| Formula | Space group | Functional | Estimated E$_{g}$ [eV] |
|---|---|---|---|
| NiHg2BSe4 | I-4 | ML-HSE06 with spin-orbit coupling | 0.59 |
| AgAl$_{5}$S$_{8}$ | P$\bar{4}$2m | ML-HSE | 2.97 |
| NaCd3AlTe5 | P213 | ML-HSE | 2.08 |
| ordered Rb$_{1.5}$Cs$_{0.5}$TlCl$_{3}$ | C2/m | ML-HSE | 4.99 |
| Cs$_{3}$Na$_{2}$Al$_{3}$TiF$_{18}$ | P$\bar{1}$ | ML-HSE | 6.53 |
| LiCaSrCl$_{5}$ | P1 | ML-HSE | 6.74 |
| CsNO$_{3}$ | Pmmn | ML-HSE06+D3 | 5.28 |
| Na$_{2}$AgPSe$_{4}$ | I$\bar{4}$ | ML-HSE | 2.30 |
| NiAgIr | Imm2 | ML-HSE | 0.00 |
| K$_{3}$PS$_{4}$ | Pnma | ML-HSE | 3.99 |
| In$_{2}$Si$_{4}$SnO$_{12}$ | C2/c | ML-GW (G0W0@HSE06) | 5.12 |
| Ge$_{3}$Yb$_{2}$LaTe$_{6}$ | P3m1 | ML-HSE | 0.99 |